| compound | symmetry | theory | transport spin polarization P<sub>t</sub> [%] |
|---|---|---|---|
| NiIn2Au | P4/mmm | ML-r2SCAN | 23 |